The numbers that follow are not calculations or measurements: all are machine-learned estimates of what the specified method would give. Some random noise has been added.

With estimated HSE06, the pair binding energy (neutral defects, > 0 is attractive) for the Ti–Sn complex (Ti_i–Sn_Ge) in diamond-cubic Ge (Fd-3m) is 0.57 eV.
Estimated HSE06 puts the pair binding energy for neutral pair from neutral constituents (positive if bound) for a hydrogen–lithium defect pair (HGe–LiSi) in zinc-blende Si₀.₅Ge₀.₅ (alloy with ordered site occupancy) at 1.93 eV.
According to estimated HSE06, the capture energy (drop in energy on adding one neutral interstitial to the neutral cluster) for a vacancy decorated with one P on adjacent substitutional sites in diamond-cubic germanium (Fd-3m, cubic) after capturing interstitial Cr equals 3.7 eV.
Note on a Hf–Au defect pair (Hf_Ge–Au_i) in Ge (germanium): binding energy Eb (energy cost of separating the pair) for neutral pair from neutral constituents with estimated HSE06 is 2.8 eV.
The predicted binding energy (positive if they attract) (between neutral defects) for the Y$_\text{Ge}$–Zn$_\text{i}$ pair in zinc-blende GeSi (ordered arrangement of the alloy atoms), using estimated HSE06, is 3.1 eV.
In this work, the association energy for neutral pair from neutral constituents (> 0 is attractive) for the Li-Ni pair (Li_i–Ni_i) in Ge (germanium) at the estimated HSE06 level is 0.9 eV.
According to estimated HSE06, the E_bind for neutral pair from neutral constituents (> 0 is attractive) for a complex of Sr at a substitutional site and Sr at a substitutional site (SrSi–SrSi) in diamond cubic silicon (Fd-3m, no. 227) equals about 2.39 eV.
Note on Bi on Ge's site next to Cu on Ge's site in diamond-cubic Ge (Fd-3m): E_bind for neutral defects (energy released on pairing) with estimated HSE06 is about 1.19 eV.
The estimated HSE06 functional places the sequential binding energy (energy with which the preformed neutral cluster holds one further neutral interstitial) for diamond-cubic Ge containing an extra Cl atom between lattice sites attached to the vacancy-dopant cluster ZnV at 3.5 eV.
The estimated HSE06 result for the binding energy (positive if they attract) (between neutral defects) of Ge-site Cr adjacent to an interstitial Al atom in zinc blende Si$_{0.5}$Ge$_{0.5}$ (compositionally ordered alloy) is 2.5 eV.
In the estimated HSE06 description of the H_Ge-Co_i associate in zinc-blende Si0.5Ge0.5 (ordered arrangement of the alloy atoms), the binding energy of the complex for neutral pair from neutral constituents (> 0 is attractive) is 3.3 eV.
Question: For tungsten replacing silicon neighboring an interstitial tungsten atom in zinc-blende Si<sub>0.5</sub>Ge<sub>0.5</sub> (long-range-ordered alloy), what is the pair binding energy (positive means attraction) for neutral defects in estimated HSE06? Answer: 2.00 eV.
The estimated HSE06 data give the complex binding energy (neutral defects, positive if bound) for a pair made of boron at an interstitial site and tungsten at an interstitial site in α-germanium as about 2.0 eV.
